Estimates, from a fitted model

# ML-estimated optical refractive index; ML-estimated ΔH_f [eV/atom]; ML-estimated atomic volume [Å³]; ML-estimated E_g [eV]; ML-estimated hardness [GPa]
ZnH4F2O2 (Pmna) 1.48 -1.58 8.87 6.66 1.51
Ag₂SnCl₆ (silver tin chloride) 1.82 -0.94 25.3 3.36 0.64
K2Ba(CO3)2 1.59 -2.22 15.26 6.00 1.91
SnSeO₄ 1.87 -1.37 14.46 4.38 2.78
RbHgC₂N₂ 1.54 0.11 25.2 5.35 1.11
RbAsW₂O₉ 1.95 -2.06 14.83 3.55 4.82
Zn₀.₉₂₁₅Cu₀.₀₄₈₅Mg₀.₀₁₄Fe₀.₀₁Ca₀.₀₀₆CO₃ 1.79 -1.68 9.67 3.82 4.70
Mg(CAs)₂ 2.62 0.31 18.24 2.18 5.1